Approximate values from a learned model for materials that may not exist

When a (10-11) slab of hexagonal ThMg3 (P6_3/mmc) is calculated with ML-DFT-PBEsol, the E_vac − E_F is 3.58 eV.
We ran ML-r2SCAN+rVV10 on ZnN2F3 (C2/m) and found that its rigidity modulus is 10.1 GPa.